| Compound | Symmetry | Functional | Heat of formation [eV/atom] |
|---|---|---|---|
| orthorhombic La₂Hf₆Mg₂₄Ir₃Rh₁₅ | Pbam | ML-r2SCAN | -0.60 |